Estimated by a model fitted to DFT

| formula | space group | case | functional | result |
|---|---|---|---|---|
| zinc-blende ZnSe | F$\bar{4}$3m, #216 | Zn-vacancy pair (Zn$_{Se}$–V$_{Se}$) | surrogate HSE06 | E$_{bind}$ (energy cost of separating the pair) for E$_F$ at the VBM -1.59 eV |
| ceria (CeO2) | Fm-3m | Al on Ce's site next to Ge on Ce's site | ML-predicted HSE06 | E$_{bind}$ (energy cost of separating the pair) for E$_F$ at midgap 0.41 eV |
| monoclinic zirconium(IV) oxide | P2$_1$/c, #14 | Li-Sr pair (Li$_{Zr}$–Sr$_{Zr}$) | ML-predicted HSE06 | E$_{bind}$ (energy cost of separating the pair) for Li$_{Zr}$′ + Sr$_{Zr}^{×}$ ⇌ (Li$_{Zr}$-Sr$_{Zr}$)′ 1.68 eV |
| alpha-Al2O3 | R-3c | La on Al's site next to P on O's site | surrogate HSE06 | E$_{bind}$ (energy cost of separating the pair) for La$_{Al}^{×}$ + P$_{O}^{•••}$ ⇌ (La$_{Al}$-P$_{O}$)$^{•••}$ 1.96 eV |